# Output of a DFT surrogate for real and hypothetical materials

Calculations on a film of Ca₂AsI (101̄4) on NbO (100) with ML-r2SCAN+rVV10 (remark: this method failed a lab check) yield an interfacial work of separation of 1.47 J/m². Calculations on an amorphous SiO₂–HfO₂ dielectric stack incorporating a layer of Th–Gd–O with cation fractions of 75% Th and 25% Gd with ML-r2SCAN (remark: a learned potential made the glass; this method failed a lab check; the HfO2 is largely crystalline) yield a Vth shift of -0.398 V. With ML-r2SCAN+rVV10, quasi-harmonic to first order, we obtain for tetragonal LiTlCd₂Te₄ (space group No. 121) an average linear CTE at room temperature (r2SCAN) of 6.4 ppm/°C. Calculations on Ta3Pt2N (space group P4132) with ML-r2SCAN yield a room-temperature resistivity of 120 μΩ-cm. With ML-r2SCAN, we obtain for amorphous Ta62As29Ti9 oxynitride with 20% N (remark: a learned potential made the glass) an energy of formation per atom of -2.25 eV/atom. With ML-HSE06, we obtain for the (010) orthorhombic RaTiO₃ surface (space group No. 20) (from the bulk band edges) an ionization energy of 5.17 eV. Calculations on the In₀.₁₂₅Al₀.₆₈₇₅Ga₀.₁₈₇₅As/In₀.₄₃₇₅Ga₀.₅₆₂₅As heterojunction on AlAs₀.₈₇₅Sb₀.₁₂₅(001) with ML-HSE06 + SOC (remark: this method failed a lab check) yield a ΔEv (In₀.₁₂₅Al₀.₆₈₇₅Ga₀.₁₈₇₅As relative to In₀.₄₃₇₅Ga₀.₅₆₂₅As) of -0.46 eV. With ML-r2SCAN+rVV10, we obtain for zinc tin gallium oxide glass (Sn/(Zn+Sn+Ga) = 0.36, Ga/(Zn+Sn+Ga) = 0.08) (remark: a learned potential made the glass) a ΔE_form of -1.69 eV/atom. With an ML model of a dielectric-dependent hybrid + SOC, we obtain for the β-Al₀.₅In₀.₅GaO₃/β-Al₁.₅Ga₀.₅O₃ heterojunction on β-Al₀.₇₅Ga₁.₂₅O₃(001) (remark: this method failed a lab check) a ΔEc (β-Al₁.₅Ga₀.₅O₃ relative to β-Al₀.₅In₀.₅GaO₃) of 1.45 eV. With ML-r2SCAN+rVV10, we obtain for amorphous Lu51Si37Sn12 oxide (remark: a learned potential made the glass) an elastic modulus (E) of 100 GPa. With ML-r2SCAN with HSE06 band edges, we obtain for the 4H-SiC (0001)–Pt₂Sn₃ interface (remark: this method failed a lab check) a ΦBn of 1.56 eV. Calculations on tetragonal BeFeGeO₄ (space group No. 115) with ML-r2SCAN+U yield a static dielectric constant κ of 9.0. Calculations on tetragonal NaLi₄Mg₄Zn₆Al₅Se₂₀ (space group No. 82) with ML-r2SCAN yield a high-frequency dielectric constant ε∞ (r2SCAN) of 4.92. With ML-r2SCAN+rVV10, we obtain for the (010) monoclinic Zn₂GeS₄ surface (space group No. 7) an ionization energy of 6.44 eV. Calculations on the In₀.₁₂₅Al₀.₄₃₇₅Ga₀.₄₃₇₅P₀.₈₇₅Sb₀.₁₂₅/InP heterojunction on InP(001) with ML-HSE06 + SOC (remark: this method failed a lab check) yield a ΔEc (InP relative to In₀.₁₂₅Al₀.₄₃₇₅Ga₀.₄₃₇₅P₀.₈₇₅Sb₀.₁₂₅) of -0.21 eV. Calculations on tetragonal K₂AgPSe₄ (space group No. 82) with ML-r2SCAN+rVV10 yield a hole effective mass of 0.89 mₑ. With ML-r2SCAN+rVV10, we obtain for Te-Ga-Se glass (19 at.% Ga and 15 at.% Se, balance Te) (remark: a learned potential made the glass) a density of 5.39 g/cm^3. Calculations on a dilute P solute in Al (space group Fm-3m) with ML-r2SCAN yield a solution energy E_sol (elemental solute reference) of 0.69 eV. With ML-r2SCAN+rVV10, we obtain for aluminum silicon barium oxide glass (Si/(Al+Si+Ba) = 0.33, Ba/(Al+Si+Ba) = 0.23) (remark: a learned potential made the glass) an elastic modulus (E) of 69 GPa. Calculations on monoclinic Ba₆Y₂Ga₄O₁₅ (space group No. 13) with ML-r2SCANh yield an electronic contribution to the dielectric constant of 3.54. With ML-r2SCAN, we obtain for beta-MgSO₄ a me* of 0.51 mₑ. Calculations on the InGaP₂ (001)–YB₂ interface with ML-r2SCAN with HSE06 band edges (remark: this method failed a lab check) yield a ΦBn of 0.61 eV. With ML-r2SCAN, we obtain for Sn-Ge-O glass (cation ratio Sn:Ge = 88:12) (remark: a learned potential made the glass) a total dielectric constant (electronic + ionic) of 14.2. With ML-HSE06, we obtain for BaMoTaO6 (space group P-31c) a predicted E_gap of 1.84 eV.